A fitted model's guesses for materials that may not exist

When rhombohedral CoIn<sub>2</sub>PbO<sub>6</sub> [No. 146] is calculated with ML-r²SCAN+U, the phonon contribution to the Helmholtz free energy (T = 1000 K) is -251 meV/atom.
We ran ML-r2SCAN on monoclinic Tb<sub>3</sub>ONTe<sub>2</sub> [No. 12] and found that its phonon contribution to the Helmholtz free energy (T = 1000 K) is -387 meV/atom.
When monoclinic Pb<sub>2</sub>Sc<sub>2</sub>(B<sub>2</sub>O<sub>5</sub>)(BO<sub>3</sub>)<sub>2</sub> [No. 15] is calculated with ML-r2SCAN, the phonon contribution to the Helmholtz free energy (T = 1000 K) is -166 meV/atom.
When Na2(SH)Br [P21/m] is calculated with ML-r²SCAN+rVV10, the phonon contribution to the Helmholtz free energy (T = 1000 K) is -359 meV/atom.
When Ru2SO6 [P212121] is calculated with ML-r2SCAN, the phonon contribution to the Helmholtz free energy (T = 1000 K) is -156 meV/atom.
When cubic Nb<sub>3</sub>Ge<sub>19</sub> [No. 206] is calculated with ML-r2SCAN, the phonon contribution to the Helmholtz free energy (T = 1000 K) is -403 meV/atom.
When tetragonal BaSn<sub>2</sub>As<sub>2</sub> [No. 105] is calculated with ML-r²SCAN+rVV10, the phonon contribution to the Helmholtz free energy (T = 1000 K) is -497 meV/atom.
We ran ML-r2SCAN on CaSbAsO6 [P312] and found that its phonon contribution to the Helmholtz free energy (T = 1000 K) is -174 meV/atom.
When orthorhombic MgNi<sub>2</sub>P<sub>4</sub> [No. 70] is calculated with ML-r2SCAN, the phonon contribution to the Helmholtz free energy (T = 1000 K) is -280 meV/atom.
When orthorhombic CsNb<sub>2</sub>O<sub>5</sub> [No. 63] is calculated with ML-r2SCAN, the phonon contribution to the Helmholtz free energy (T = 1000 K) is -263 meV/atom.
We ran ML-r2SCAN on Na3PtF7 [Cm] and found that its phonon contribution to the Helmholtz free energy (T = 1000 K) is -299 meV/atom.
We ran ML-r2SCAN on monoclinic Ca<sub>2</sub>Pt<sub>3</sub>Se<sub>8</sub> [No. 12] and found that its phonon contribution to the Helmholtz free energy (T = 1000 K) is -413 meV/atom.
When monoclinic Ni<sub>2</sub>P<sub>5</sub>O<sub>15</sub> [No. 13] is calculated with ML-r²SCAN+U, the phonon contribution to the Helmholtz free energy (T = 1000 K) is -148 meV/atom.
When monoclinic BaC<sub>2</sub> [No. 15] is calculated with ML-r2SCAN, the phonon contribution to the Helmholtz free energy (T = 1000 K) is -341 meV/atom.
We ran ML-r2SCAN on trigonal Sr<sub>3</sub>BiSb<sub>2</sub>RuO<sub>12</sub> [No. 149] and found that its phonon contribution to the Helmholtz free energy (T = 1000 K) is -254 meV/atom.
We ran ML-r²SCAN+rVV10 on rhombohedral SiGeTe<sub>2</sub> [No. 160] and found that its phonon contribution to the Helmholtz free energy (T = 1000 K) is -464 meV/atom.
When monoclinic KHg<sub>2</sub>Cl<sub>5</sub> [No. 11] is calculated with ML-r²SCAN+rVV10, the phonon contribution to the Helmholtz free energy (T = 1000 K) is -520 meV/atom.
We ran ML-r2SCAN on Cs2PtH4 [P42/mnm] and found that its phonon contribution to the Helmholtz free energy (T = 1000 K) is -229 meV/atom.
When orthorhombic AgCd<sub>2</sub>GaTe<sub>4</sub> [No. 31] is calculated with ML-r²SCAN+rVV10, the phonon contribution to the Helmholtz free energy (T = 1000 K) is -530 meV/atom.
When orthorhombic BaScAgS<sub>3</sub> [No. 63] is calculated with ML-r²SCAN+rVV10, the phonon contribution to the Helmholtz free energy (T = 1000 K) is -406 meV/atom.
We ran ML-r²SCAN+rVV10 on SrYAgSe3 [Cmcm] and found that its phonon contribution to the Helmholtz free energy (T = 1000 K) is -481 meV/atom.
We ran ML-r²SCAN+U on monoclinic Ba<sub>4</sub>Mn<sub>3</sub>O<sub>7</sub>(InO<sub>3</sub>) [No. 7] and found that its phonon contribution to the Helmholtz free energy (T = 1000 K) is -285 meV/atom.
We ran ML-r²SCAN+rVV10 on rhombohedral Ba<sub>3</sub>LaInS<sub>6</sub> [No. 167] and found that its phonon contribution to the Helmholtz free energy (T = 1000 K) is -420 meV/atom.
We ran ML-r2SCAN on tetragonal AlCr<sub>12</sub>Ga<sub>3</sub>As<sub>16</sub> [No. 111] and found that its phonon contribution to the Helmholtz free energy (T = 1000 K) is -356 meV/atom.